amorphous Si0.9P0.1O2.05 on monolayer MoSe2 | ML-r2SCAN with hybrid band edges (remark: a learned potential made the glass; this method failed a lab check) | conduction-band offset ΔE_c (Si0.9P0.1O2.05 relative to MoSe2): 2.60 eV
amorphous TbLuO3 on Si | ML-r2SCAN with hybrid band edges (remark: a learned potential made the glass; this method failed a lab check; 4f levels left out) | conduction-band offset ΔE_c (TbLuO3 relative to Si): 1.61 eV
amorphous P0.9Sr0.1O1.63Ba0.18/Si interface | ML-r2SCAN with hybrid band edges (remark: a learned potential made the glass; this method failed a lab check) | conduction-band offset ΔE_c (P0.9Sr0.1O1.63Ba0.18 relative to Si): 3.29 eV
amorphous Sc2Si2O7/3C-SiC interface | ML-r2SCAN with hybrid band edges (remark: a learned potential made the glass; this method failed a lab check) | conduction-band offset ΔE_c (Sc2Si2O7 relative to 3C-SiC): 3.00 eV
amorphous Er1O0.91N0.39 on 4H-SiC | ML-r2SCAN with hybrid band edges (remark: a learned potential made the glass; this method failed a lab check; 4f levels left out) | conduction-band offset ΔE_c (Er1O0.91N0.39 relative to 4H-SiC): -0.38 eV
amorphous Ti0.9Si0.1O2 on GaN | ML-r2SCAN with hybrid band edges (remark: a learned potential made the glass; this method failed a lab check) | conduction-band offset ΔE_c (Ti0.9Si0.1O2 relative to GaN): 0.78 eV
amorphous Ti0.9Ba0.1O1.9/AlGaAs2 interface | ML-r2SCAN with hybrid band edges (remark: a learned potential made the glass; this method failed a lab check) | conduction-band offset ΔE_c (Ti0.9Ba0.1O1.9 relative to AlGaAs2): 0.02 eV
amorphous Zr0.9Lu0.1O1.42N0.35/single-layer WS2 interface | ML-r2SCAN with hybrid band edges (remark: a learned potential made the glass; this method failed a lab check) | conduction-band offset ΔE_c (Zr0.9Lu0.1O1.42N0.35 relative to WS2): 1.40 eV